Estimates, from a fitted model

For each compound: ML-estimated elastic stiffness c_44 [GPa]; ML-estimated formation enthalpy [eV/atom]; ML-estimated modulus of rigidity [GPa]; ML-estimated bulk modulus B [GPa]
Rb4Pt5O12 = 16.3, -1.07, 26, 52
SrPdF6 = 26.6, -2.49, 20, 42.6
LiNbS3 = 22.2, -1.17, 24, 51
Nb0.8Mo0.2Si0.94 = 122, -0.63, 120, 200
CS = 1.29, 0.37, 2.7, 4.15
PbMg0.4Sn0.6 = 16.7, -0.09, 14, 41.1
AgSbCl4 = 7.1, -0.84, 7.1, 19.8
AuI3 = 8.2, -0.06, 6.9, 13.0
LiMgF3 = 56, -3.63, 52, 85
CsAlSe2 = 6.5, -1.40, 7.0, 15.8
Ni0.92Mg0.08 = 110, -0.07, 78, 174
Dy2Se3 = 34.1, -2.10, 33, 71
YW2B2N = 139, -0.76, 150, 249
Hf3Pd2Co2O10 = 65, -2.45, 69, 178
Rb3Cd2Br4Cl3 = 7.7, -1.71, 10, 21.3
Ti0.916Nb0.168Al0.8244Sn0.0916 (#123) = 78, -0.43, 70, 117
K3NbSeBr6 = 7.1, -1.51, 7.0, 13.0
La0.96Tb0.04 = 14.5, -0.03, 14, 27.6
Mg2O = 46.1, -1.95, 49, 85
V2Zn2GeO9 = 35.1, -2.13, 37, 87
SrCd3AsCl5 = 15.0, -1.44, 14, 33.1